Compound; Space group; System; Theory; Remark; Result
amorphous Ge30Sb14S56; -; -; ML-r2SCAN+D3; a learned potential made the glass; predicted gap without tail states 1.83 eV
rhombohedral Ti6MgO12(10-10) surface; No. 148; -; ML-r2SCAN; -; surface energy 1.08 J/m2
non-crystalline tin indium hafnium oxide (In/(Sn+In+Hf) = 0.26, Hf/(Sn+In+Hf) = 0.14); -; -; ML-r2SCAN with HSE06's shift; "a learned potential made the glass; this method failed a lab check"; predicted Tauc gap 2.58 eV
Ta(110) on TaSi2(11−21) (C40 structure); -; -; ML-r2SCAN+rVV10; this method failed a lab check; work of separation 4.53 J/m²
amorphous Sb65Sc35 oxide; -; -; ML-HSE06; a learned potential made the glass; predicted gap with tail states 3.93 eV
NaZnAl; Imma; -; ML-r2SCAN; -; bulk modulus 49.6 GPa
triclinic LuBiO4(11-1) surface; No. 2; -; ML-r2SCAN; -; ionization potential 6.57 eV
non-crystalline Ge–As–Se (50 at.% Ge, 19 at.% As and 31 at.% Se); -; -; ML-r2SCAN with HSE06's shift; "a learned potential made the glass; this method failed a lab check"; predicted Tauc gap 0.59 eV
Zn(0001) on Ta2O5(100) (B-type pentoxide structure); -; -; ML-r2SCAN+rVV10 with HSE06 band edges; -; electron barrier 0.41 eV
monoclinic Mg5Ga4; No. 12; -; ML-r2SCAN; -; plasma frequency 5.78 eV
C16H11ClN2O4; P-1; -; ML-r2SCAN+rVV10; -; hole mass 9.1 m_e
non-crystalline HfLaAlON (14.2 at.% Hf, 13.4 at.% La, 10.7 at.% Al, 56.2 at.% O and 5.6 at.% N); -; -; ML-r2SCAN with HSE06's shift; "a learned potential made the glass; this method failed a lab check"; predicted Tauc gap 4.49 eV
Hg0.5625Zn0.4375Te/In0.1875Al0.8125Sb heterojunction, coherently strained to (110)-oriented InAs; -; -; ML-HSE06 with spin–orbit coupling; this method failed a lab check; electron barrier from the first layer into the second 0.62 eV
rhombohedral K4MgBr6; No. 167; -; ML-r2SCAN+rVV10; -; predicted band gap 4.75 eV
monoclinic C12H8N6; No. 14; -; ML-r2SCAN+rVV10; -; bulk modulus 13.2 GPa
Ti2Pd on a N-terminated diamond(100) substrate; -; -; ML-r2SCAN; -; interface energy 1.16 J/m²
cubic FeNi3(111)/rhombohedral WS2(0001); -; -; ML-r2SCAN+rVV10; this method failed a lab check; work of separation 1.15 J/m²
Ru; P63/mmc; dilute As solute; ML-r2SCAN; -; heat of solution from its element 0.75 eV
monoclinic RuPtNO6; No. 12; -; ML-HSE06; -; predicted band gap 0.89 eV
trigonal KNa5Ra3Ba6Hg3As6S6; No. 157; -; ML-r2SCAN; -; predicted band gap 1.01 eV
rhombohedral diboron trisulfide; No. 146; N-on-S substitution (N_{S}), in the growth that favours it most; ML-r2SCAN+rVV10 with HSE06 band edges; further charges may be stable; formation energy with Fermi level in mid gap 2.12 eV
rhombohedral Ca2Zn17; No. 166; -; ML-r2SCAN; -; predicted band gap 0.00 eV
ONb5C5; C2/m; (010) surface; ML-PBEsol; -; work function 3.78 eV
monoclinic Si4ON5H; No. 8; -; ML-HSE06, on the structure from r2SCAN+rVV10; -; electronic permittivity in HSE06 3.27